Learned estimates of DFT results for real and hypothetical materials (not calculations)

Hf$_{6}$O$_{3}$Rh$_{8}$ (P4/mmm) by ML-r²SCAN => cell volume per atom 14.8 Å3/atom
AlIrLiZn (P4/nmm) by ML-r²SCAN => cell volume per atom 13.4 Å3/atom
Ir$_{8}$SbTi$_{2}$ (C2/m) by ML-r²SCAN => cell volume per atom 14.9 Å3/atom
Au$_{3}$F$_{18}$Mn$_{11}$ (P$\bar{1}$) by ML-r2SCAN+U => cell volume per atom 13.8 Å3/atom
AsRbZn (P4/nmm) by ML-r²SCAN => cell volume per atom 26.5 Å3/atom
CuGaHg$_{2}$Se$_{4}$ (I$\bar{4}$2m) by ML-r²SCAN => cell volume per atom 25.4 Å3/atom
Au$_{21}$Ce$_{24}$In$_{3}$Ni$_{8}$ (Imm2) by ML-r²SCAN => cell volume per atom 23.4 Å3/atom
Ga$_{6}$PdRu$_{5}$ (Immm) by ML-r²SCAN => cell volume per atom 13.6 Å3/atom
Ca$_{3}$In$_{6}$La$_{3}$Ni$_{3}$Pt$_{4}$ (Pmma) by ML-r²SCAN => cell volume per atom 22.3 Å3/atom
Fe$_{2}$Si$_{2}$V (I4/mmm) by ML-GGA-PBEsol => cell volume per atom 11.5 Å3/atom
MgPd3O7 (R-3) by ML-r2SCAN+rVV10 => cell volume per atom 11.7 Å3/atom
CPd$_{5}$V$_{4}$ (P4/m) by ML-GGA-PBEsol => cell volume per atom 12.9 Å3/atom
K4NaGaV4O14 (P-4) by ML-r2SCAN+U => cell volume per atom 17.0 Å3/atom
Er$_{2}$SbSn (I4$_{1}$/amd) by ML-r2SCAN+rVV10 => cell volume per atom 28.2 Å3/atom
FeLi$_{2}$S$_{5}$Y$_{2}$ (Cm) by ML-HSE => cell volume per atom 20.5 Å3/atom
Ca4Pt3(AsS6O24)(AsO4)(SO4)5 (P1) by ML-r2SCANh => cell volume per atom 13.9 Å3/atom